Surrogate-model predictions

crystal; symmetry; case; method; remark; result
α-Al2O3; -; Nb on the Al sublattice paired with substitutional C on the O site at nearest-neighbour distance; ML-HSE06; -; defect-pair binding energy for C_O(-2) + Nb_Al(0) → C_O–Nb_Al(-2) 0.96 eV
wurtzite AlN; P63mc; Mn-on-Al substitution and Li at a site normally held by Al side by side; estimated HSE06; shallow levels aren't counted; +2/+1 charge-state transition energy above the VBM 0.15 eV
4H-SiC; -; Bi on Si's site next to Ga on Si's site; ML-HSE06; -; binding energy (positive if they attract) (between neutral defects) 2.85 eV
alpha-quartz GeO2; -; Ga on Ge's site next to Te on O's site; ML-HSE06; shallow levels aren't counted; ε(+2/+1) referenced to the valence band edge 1.42 eV
α-quartz SiO2; -; gallium substituting for silicon next to a chromium interstitial; ML-HSE06; -; binding energy (positive if they attract) (Ga_Si(-1) + Cr_i(0) → Ga_Si–Cr_i(-1)) 0.41 eV
bixbyite In2O3; -; V_In-Fe_i complex; ML-predicted HSE06; -; binding energy of the pair in charge state +2 2.45 eV
monoclinic ZrO2; P21/c; Ta_Zr-C_i pair; ML-estimated HSE06; -; binding energy (positive if they attract) (Fermi level at the conduction band's bottom) 0.59 eV
rock-salt MgO; -; Cr interstitial, q = 0; ML-estimated r2SCAN; -; kinetic barrier to long-range diffusion 0.48 eV
2H-WSe2; P63/mmc; Mo replacing a W atom next to W replacing a Se atom; estimated HSE06; -; binding energy in the neutral charge state -0.09 eV
diamond; -; Mo atom at an interstitial site, q = +2; ML-estimated r2SCAN; -; migration barrier 3.3 eV
germanium; -; interstitial Cu beside S replacing a Ge atom; ML-predicted HSE06; -; reaction energy gain for S_Ge(0) + Cu_i(+1) → S_Ge–Cu_i(+1) 0.79 eV
rhombohedral LaAlO3; -; one C atom in place of a host La atom with In occupying one Al site as its nearest neighbour; estimated HSE06; shallow levels aren't counted; (-3/-4) level measured from the valence band maximum 4.86 eV
anatase TiO2; -; As substituting for Ti paired with the Cl_i defect at nearest-neighbour distance; surrogate HSE06; shallow levels aren't counted; +2/+1 thermodynamic level below the CBM 1 eV
Si3N4; P63/m; interstitial I diffusion, β-phase, charge -1; ML-HSE06; -; rate-limiting migration barrier 0.1 eV
monoclinic HfO2; -; Al at a site normally held by Hf with a single Hf vacancy as its nearest neighbour; ML-HSE06; shallow levels aren't counted; -1/-3 level relative to the VBM 2.05 eV
zinc-blende GaP; -; P monovacancy as a nearest neighbour of a single Ga interstitial; ML-HSE06; -; pair binding energy at total charge 0 2.69 eV
zinc-blende GaAs; -; 1NN complex of the Se_As substitutional defect with a single Ge atom replacing Ga; surrogate HSE06; shallow levels aren't counted; transition level above valence band (+2/0) 1.04 eV
zinc-blende InP; -; one Hf atom in place of a host In atom adjacent to a single F atom replacing P; estimated HSE06; shallow levels aren't counted; transition level above valence band (+1/0) 1.29 eV
InGaZnO4; P2/m; Fe on Ga's site next to Li on In's site, an ordered alloy; estimated HSE06; shallow levels aren't counted; ε(-1/-2) measured down from the conduction band edge 1.72 eV
BeO; P63mc; mobile interstitial In with charge +3, wurtzite; estimated HSE06; -; energy barrier for diffusion (excluding formation) 1.74 eV
ZnSe; -; Zn-site Zr with an adjacent Zn vacancy in the 0 charge state, zinc-blende; surrogate r2SCAN; -; migration barrier 1.59 eV
wurtzite GaN; -; B on Ga's site next to Sb on Ga's site; ML-estimated HSE06; shallow levels aren't counted; +2/0 thermodynamic level below the CBM 0.04 eV
c-Si; -; pair made of a substitutional In dopant and a vanadium interstitial; ML-estimated HSE06; -; association energy for EF at the CBM (energy cost of separating the pair) 0.53 eV
cuprite (Cu2O); -; interstitial Cl next to interstitial N; ML-HSE06; -; binding energy for all-neutral constituents 1.53 eV
fluorite CaF2; -; substitutional chlorine on the fluorine sublattice beside carbon replacing a fluorine atom; surrogate HSE06; shallow levels aren't counted; 0/-1 level relative to the VBM 5.49 eV
HfZrO4; Pc; Be_Zr-C_Hf pair, an ordered alloy; ML-estimated HSE06; shallow levels aren't counted; 0/-2 charge-state transition energy above the VBM 1.64 eV
rutile SnO2; -; one Si atom in place of a host Sn atom next to Si on the Sn sublattice; ML-predicted HSE06; -; fixed-charge binding energy (q = +1) 0.7 eV
MoS2; P63/mmc; Cl_i^-1, bulk 2H; ML-r2SCAN; -; migration energy 0.83 eV
hafnon, HfSiO4; -; interstitial I atom carrying total charge +1; estimated r2SCAN; -; hopping barrier for long-range diffusion 0.33 eV
ZnTe; F-43m; O on the Te site paired with W replacing a Zn atom; surrogate HSE06; shallow levels aren't counted; ε(+1/0) above the valence band maximum 0.87 eV